Estimates, from a fitted model

For each compound: ML-estimated electron effective mass [free electron masses]; ML-estimated average atomic volume [Å³]; ML-estimated thermal conductivity [W/(m K)]; ML-estimated formation enthalpy per atom [eV atom⁻¹]; ML-estimated Debye temperature θ_D [K]
CdGd2Y2S7: 0.71, 23, 1.29, -2.1, 280
K5Br7: 0.8, 37, 1.03, -1.8, 150
TmZr2AlS7: 0.9, 21, 1.08, -1.8, 320
Cr2MgSe4: 0.49, 22, 3.29, -0.9, 270
AgGa5S8: 0.26, 21, 1.92, -0.8, 290
Mg2BaN2 (space group #164): 0.50, 15.9, 4.77, -0.9, 460
Ga2Sr2BaSe6: 0.46, 28, 0.65, -1.6, 210
CdNaSb (space group #194): 0.14, 27, 1.19, -0.37, 170
PdCl: 1.3, 20, 5.7, -0.47, 170
Zn0.49Sn0.51S: 0.50, 22, 1.69, -0.67, 250
HgRbSb (space group #194): 0.045, 36, 1.22, -0.39, 140
Ba11As10: 0.45, 35, 1.27, -1.2, 190
Cd1.45In1.1Sn0.45S0.1O3.9: 0.20, 13.1, 3.46, -1.7, 360
SN2: 1.6, 16.8, 6.7, 0.67, 210
Cl3H2Na: 0.47, 20, 1.48, -1.2, 230
Tl3SbSe3: 0.33, 30, 0.318, -0.35, 110
SnBeP2: 0.37, 19.7, 19.3, -0.28, 440
In1.9S4Tl0.1Zn (space group #227): 0.21, 21, 2.41, -0.8, 280
Co3Nb2K6O11: 2.9, 15.3, 1.54, -2.1, 340
Mg4CsAs3: 0.39, 27, 2.50, -0.80, 270
K0.01Rb1.95Te: 0.31, 50, 1.65, -1.2, 120
KB5.61N0.06: 0.68, 10.8, 34.3, -0.17, 840
Hg0.345Cd0.805In1.7Sn0.15O4: 0.21, 13.3, 3.58, -1.6, 330
La7Cl9S6: 1.0, 25, 1.50, -2.7, 270